# Machine-learning estimates for known or invented materials (not simulated directly)

[ML-DFT-r2SCAN] Ca3Cu2In [Cmc21, #36]: ν = 0.307
[ML-DFT-r2SCAN] Tb5O7 [C2/m]: elastic stiffness constant C33 = 251 GPa
[ML-r²SCAN+rVV10] Fddd Sc2Te3(001) on P3121 AlPO4(10-10): interface dipole = -0.65 eV
[ML-r²SCAN+rVV10 shifted to the HSE06 gap] Ba2MgTe2At2 [C2]: optical anisotropy Δn in the long-wavelength limit = 0.038
[ML-DFT-r2SCAN] Hf2RhGe [Pmc21, #26]: reflectivity for light of wavelength 633 nm = 52.9 %
[ML-DFT-r2SCAN] V6Al2O [C2/m], (11-2) surface: isotropic part of the surface stress tensor (positive for tension) = 1.22 N/m
[ML-DFT-r2SCAN] Sr2Ca(BO3)2 [R-3m, #166]: hydrostatic pressure coefficient of the energy gap = 50 meV/GPa
[ML-DFT-r2SCAN] FePt5Al [P4/mmm, #123]: formation enthalpy with spin-orbit coupling = -0.52 eV atom⁻¹